ML-RPBE predicts that Sc$_{7}$Gd$_{12}$Ge$_{10}$C(1 0 1) (Pm, #6) has a ΔE$_{ads}$(CH$_{3}$) at the RPBE level of -0.16 eV.